| Formula | Symmetry | Functional | Remark | Result |
|---|---|---|---|---|
| rhombohedral V3Na2Br8 | R-3m | ML-r2SCAN+U+rVV10 | - | E_form -1.39 eV per atom |
| amorphous Sr56Si31N13 at 2.160 g/cm³ | - | ML-DFT (r2SCAN) | a learned potential made the glass | zero-frequency dielectric constant 15.4 |